C18H12N2O4Zn (P-1), (011) surface, from the bulk band edges
functional: ML-hybrid DFT (HSE06)
electron affinity χ: 3.14 eV

CeF6Ni (R-3, #148), (01-12) facet, from the bulk band edges
functional: ML-hybrid DFT (HSE06)
electron affinity χ: 6.12 eV

Ag2Al2O3Te (C2, #5), (110) facet, from the bulk band edges
functional: ML-r2SCAN+rVV10
electron affinity χ: 4.23 eV

Ac2Ga4O9 (Pbam, #55), (100) facet, from the bulk band edges
functional: ML-DFT (r2SCAN)
electron affinity χ: 2.01 eV

O24Tm5Y11 (P1, #1), (01-1) facet, from the bulk band edges
functional: ML-DFT (r2SCAN)
remark: 4f levels left out
electron affinity χ: 1.07 eV

MgMo4O8 (P-1, #2), (010) facet, from the bulk band edges
functional: ML-hybrid DFT (HSE06)
electron affinity χ: 3.84 eV

MgO3Ti (C2/c, #15), (11-1) facet, from the bulk band edges
functional: ML-DFT (r2SCAN)
electron affinity χ: 3.47 eV

RbNaCoMnSe3 (Pccn), (110) surface, from the bulk band edges
functional: ML-r2SCAN+rVV10
electron affinity χ: 2.84 eV

BiIrSe (P213, #198), (100) facet, from the bulk band edges
functional: ML-DFT (r2SCAN)
electron affinity χ: 4.18 eV

CsLuTe3Zn (Cmcm, #63), (010) facet, from the bulk band edges
functional: ML-hybrid DFT (HSE06)
electron affinity χ: 0.79 eV

Cl2Mg (P42/mnm, #136), (100) facet, from the bulk band edges
functional: ML-hybrid DFT (HSE06)
electron affinity χ: 2.49 eV

NaAuF6 (R-3m), (11-20) surface, from the bulk band edges
functional: ML-DFT (r2SCAN)
electron affinity χ: 7.24 eV

Bi2GeLi2O7Rb2 (P-1, #2), (101) facet, from the bulk band edges
functional: ML-hybrid DFT (HSE06)
electron affinity χ: 0.96 eV

ordered GeSe0.875S0.125 (P-1, #2), (010) facet, from the bulk band edges
functional: ML-hybrid DFT (HSE06)
electron affinity χ: 3.77 eV

AuBS2 (P21, #4), (10-1) facet, from the bulk band edges
functional: ML-hybrid DFT (HSE06)
electron affinity χ: 4.03 eV

Br2F4Na3 (Pmn21, #31), (120) facet, from the bulk band edges
functional: ML-hybrid DFT (HSE06)
electron affinity χ: 4.46 eV

spinel HgIn2S4, (211) facet, from the bulk band edges
functional: ML-DFT (r2SCAN)
electron affinity χ: 5.49 eV

CaAgF4 (I41/a), (100) surface, from the bulk band edges
functional: ML-hybrid DFT (HSE06)
electron affinity χ: 6.19 eV

CuP2O6 (P-1), (100) surface, from the bulk band edges
functional: ML-hybrid DFT (HSE06)
electron affinity χ: 5.78 eV

BAl2N3 (Cm), (111) surface, from the bulk band edges
functional: ML-DFT (r2SCAN)
electron affinity χ: 1.30 eV

AgO5SbSn (C2/c, #15), (11-1) facet, from the bulk band edges
functional: ML-hybrid DFT (HSE06)
electron affinity χ: 5.37 eV

Gd2O7Ti2 (P-1, #2), (001) facet, from the bulk band edges
functional: ML-hybrid DFT (HSE06)
electron affinity χ: 2.41 eV

Ba2O4Zr (P42/mnm, #136), (110) facet, from the bulk band edges
functional: ML-hybrid DFT (HSE06)
electron affinity χ: 0.55 eV

Rb3Pb2USe6 (C2/m), (001) surface, from the bulk band edges
functional: ML-r2SCAN+rVV10
electron affinity χ: 2.45 eV

O2S (P41212, #92), (001) facet, from the bulk band edges
functional: ML-DFT (r2SCAN)
electron affinity χ: 4.11 eV

ordered Hf0.875Ti0.125S2 (P-1, #2), (001) facet, from the bulk band edges
functional: ML-hybrid DFT (HSE06)
electron affinity χ: 5.13 eV

BaSe4SnZn (Ama2, #40), (010) facet, from the bulk band edges
functional: ML-r2SCAN+rVV10
electron affinity χ: 2.67 eV

NaIn3P2S2 (P-4m2), (114) surface, from the bulk band edges
functional: ML-hybrid DFT (HSE06)
electron affinity χ: 3.97 eV

Be2Ca3Co4Mg3O12 (C2/c, #15), (11-1) facet, from the bulk band edges
functional: ML-hybrid DFT (HSE06)
electron affinity χ: 1.00 eV

AlBCu4In2S8 (Pmn21, #31), (120) facet, from the bulk band edges
functional: ML-hybrid DFT (HSE06)
electron affinity χ: 3.89 eV

Cr2InO8Rb (P-3m1, #164), (11-20) facet, from the bulk band edges
functional: ML-hybrid DFT (HSE06)
electron affinity χ: 5.04 eV

Ba2Bi2Si (P21/c, #14), (010) facet, from the bulk band edges
functional: ML-hybrid DFT (HSE06)
electron affinity χ: 2.53 eV